formula & space group & case & theory & remark & result \\
\hline
junction between In$_{0.5625}$Al$_{0.4375}$P and GaP$_{0.5}$Sb$_{0.5}$, (001) orientation, at the in-plane lattice constant of GaAs & - & - & ML-HSE06 + spin-orbit coupling & this method failed a lab check & conduction band step from the first layer to the second layer 0.16 eV \\
Pd$_{2}$Sn$_{4}$Cu$_{3}$ & P3m1 & - & ML-r2SCAN meta-GGA & - & resistivity ρ at 300 K 10.3 μΩ cm \\
Li4PdPt2Zn & R-3m & - & ML-r2SCAN meta-GGA & - & estimated electronic band gap 0.00 eV \\
amorphous Hf43In27La16Ge14 oxide & - & - & ML-r2SCAN+rVV10 & a learned potential made the glass & formation energy E$_{f}$ -2.97 eV atom⁻¹ \\
Au(111) coating on matlockite-structured BiOCl(001) & - & - & ML-r2SCAN+rVV10 with HSE06 band edges & - & electron Schottky barrier 0.37 eV \\
Nb$_{2}$GeP$_{2}$Pb$_{3}$O$_{18}$ & P$\bar{6}$2m & - & ML-r2SCAN meta-GGA & without LO-TO splitting & maximum zone-center phonon frequency (no LO-TO splitting) 1101 cm-1 \\
Pb$_{2}$Hg$_{2}$ThRa & P$\bar{6}$m2 & - & ML-r2SCAN meta-GGA & - & shear elastic modulus 23.7 GPa \\
K$_2$Ce$_2$FeO$_6$ & P4/mmm & - & ML-r2SCAN+U & - & electron effective mass m* 24.9 m₀ \\
GaCoGe$_{2}$ & P4/nmm & (001)-oriented surface & ML-r2SCAN meta-GGA & - & surface energy per unit area 0.75 J/m2 \\
Cr$_{2}$MnAt$_{4}$ & C2/m & (40$\bar{1}$)-oriented surface & ML-r2SCAN meta-GGA & - & surface energy per unit area 0.07 J/m2 \\
K7MgBi2As15O30 & R32 & - & ML-r2SCAN meta-GGA & - & m$_{h}$* 2.31 m₀ \\
a-Zn$_{0.6}$Al$_{0.4}$O$_{1.2}$/GaN & - & - & ML-r2SCAN with hybrid band edges & a learned potential made the glass; this method failed a lab check & conduction band offset (insulator relative to the semiconductor) 0.66 eV \\
VSrLiF$_{6}$ & P$\bar{3}$1c & - & ML-r2SCAN meta-GGA & - & estimated electronic band gap 1.00 eV \\
Pt$_{2}$La$_{2}$O$_{5}$ & P4$_{2}$/m & - & ML-HSE06 hybrid DFT & - & estimated electronic band gap 3.11 eV \\
Pd$_{2}$FeZn$_{7}$Y$_{3}$ & Amm2 & - & ML-r2SCAN meta-GGA & - & bulk modulus B$_{0}$ 92 GPa \\
TaLiTeO$_{6}$ & P4$_{2}$nm & - & ML-r2SCAN, quasi-harmonic to first order & - & r2SCAN-calculated average linear thermal expansivity at room temperature 7.3 ppm/K \\